monoclinic TlOsOBr4(010) slab [C2/m] / ML-r²SCAN+rVV10 / γ_surf: 0.23 J m-2